Surrogate-model predictions

* monoclinic HfO2, single Al atom replacing Hf as a nearest neighbour of interstitial Ni: ML-estimated HSE06 (remark: shallow levels aren't counted) transition level for +1/0 relative to the VBM 2.56 eV